Estimated by a model fitted to DFT

* m-hafnium dioxide, complex of Mo at the Hf position and F in an interstitial position (Mo_Hf–F_i): ML-estimated HSE06 binding energy E_b for Mo_Hf¹⁺ + F_i¹⁻ → (Mo_Hf-F_i)⁰ (energy cost of separating the pair) 0.37 eV